Machine-learning estimates, not calculations

crystal; method; remark; W_sep [J/m^2]
tetragonal Ba2PbO4(001) on a stannite Cu2CdGeTe4(001) substrate; ML-estimated r²SCAN+rVV10; -; 0.76
cubic YP(100) on a body-centered tetragonal In(101) substrate; ML-estimated r²SCAN+rVV10; -; 0.89
monoclinic TaSb2(20-1) on an orthorhombic Cu2SnTe3(010) substrate; ML-estimated r²SCAN+rVV10; -; 0.65
Cd(0001) on SnO2(110) (rutile structure); ML-estimated r²SCAN+rVV10; this method failed a lab check: a work of adhesion's change between two substrates; 1.1
Fd-3m Pd13Te3(111) on P63/mmc Be(10-11); ML-estimated r²SCAN+rVV10; -; 3.73
cubic Co2MnSi(111) on a cubic AuZn(111) substrate; ML-estimated r²SCAN+rVV10; -; 3.2
film of Nb(110) on TaN(110) (rock salt structure); ML-estimated r²SCAN+rVV10; this method has passed no lab check, and failed one on pairs that react; 4.24
tetragonal BaTe3(101) on a cubic Mg2Sn(111) substrate; ML-estimated r²SCAN+rVV10; -; 0.75